Machine-learning estimates, not calculations

{"formula": "YB2 (10-11) (P6/mmm) grown on KBr (100) (Fm-3m)", "xc": "ML-estimated r2SCAN+rVV10", "remark": "this method failed a lab check: work of separation", "separation work [J/m²]": 0.45}
{"formula": "TaRu (101) (P4/mmm) grown on Ga2O3 (01-12) (R-3c)", "xc": "ML-estimated r2SCAN+rVV10", "remark": "this method failed a lab check: work of separation", "separation work [J/m²]": 2.91}
{"formula": "LuMg (100) (Pm-3m) grown on AgIn5Se8 (001) (P-42m)", "xc": "ML-estimated r2SCAN+rVV10", "remark": "this method failed a lab check: work of separation", "separation work [J/m²]": 2.99}
{"formula": "InSbS3 (001) (Pnma) grown on Li3Sb (111) (Fm-3m)", "xc": "ML-estimated r2SCAN+rVV10", "separation work [J/m²]": 0.78}
{"formula": "Ba2ZnN2 (001) (I4/mmm) grown on RbTmS2 (0001) (R-3m)", "xc": "ML-estimated r2SCAN+rVV10", "separation work [J/m²]": 0.33}
{"formula": "Nb (110) (Im-3m) grown on Pt3Ge (211) (I4/mcm)", "xc": "ML-estimated r2SCAN+rVV10", "separation work [J/m²]": 4.73}
{"formula": "R-3c InBO3(10-14) on I-42d SiO2(100)", "xc": "ML-estimated r2SCAN+rVV10", "separation work [J/m²]": 2.1}
{"formula": "Ir (111) on a MgB-terminated MgB2 (10−14) substrate", "xc": "ML-estimated r2SCAN+rVV10", "remark": "this method has passed no lab check, and failed one on pairs that react", "ideal work of separation (W_sep) [J/m²]": 3.6}
{"formula": "TlBr (110) (Pm-3m) grown on SrHfO3 (010) (Pnma)", "xc": "ML-estimated r2SCAN+rVV10", "separation work [J/m²]": 0.79}
{"formula": "I4/mmm Hf3Te2(001) on Pnma NiSi(001)", "xc": "ML-estimated r2SCAN+rVV10", "separation work [J/m²]": 0.77}
{"formula": "P-3m1 Sm2O2S(01-11) on R-3m RbErS2(10-11)", "xc": "ML-estimated r2SCAN+rVV10", "separation work [J/m²]": 0.8}
{"formula": "TiTc (110) (Pm-3m) grown on TaRu (101) (P4/mmm)", "xc": "ML-estimated r2SCAN+rVV10", "separation work [J/m²]": 6.22}
{"formula": "Fd-3m SrPd2(100) on I4/mmm SrO2(001)", "xc": "ML-estimated r2SCAN+rVV10", "remark": "this method failed a lab check: work of separation", "separation work [J/m²]": 1.41}
{"formula": "ZnGeO3 (0001) (R-3) grown on In2Ge2O7 (110) (C2/m)", "xc": "ML-estimated r2SCAN+rVV10", "separation work [J/m²]": 0.73}
{"formula": "Al (001) on a La-terminated La2SiO5 (010) substrate", "xc": "ML-estimated r2SCAN+rVV10", "remark": "this method failed a lab check: a work of adhesion's change between two substrates", "ideal work of separation (W_sep) [J/m²]": 1.08}
{"formula": "Ir2P (100) (Fm-3m) grown on ZrSe2 (0001) (P-3m1)", "xc": "ML-estimated r2SCAN+rVV10", "remark": "this method failed a lab check: work of separation", "separation work [J/m²]": 1.63}